Predictions of a model fitted to DFT for known or invented materials

With ML-r2SCAN with HSE06 band edges, we obtain for a film of europium disilicide on O-terminated diamond(100) (remark: this method failed a lab check) an electron barrier of 2.83 eV.
Calculations on TiPdGe on InGaAs2(001) with ML-DFT (r2SCAN) yield an interface energy of 0.68 J/m².
With ML-HSE06 + SOC, we obtain for the SiGe (Ge content 6.25%)/InAlP (In content 75%) interface, (110) orientation, at the in-plane lattice constant of Si (remark: this method failed a lab check) an electron barrier from the first layer into the second of 0.10 eV.
Calculations on AgCu<sub>3</sub>Si<sub>4</sub>Te<sub>8</sub> (P2<sub>1</sub>/c, no. 14) with ML-r2SCAN+rVV10 yield a bulk modulus of 37.7 GPa.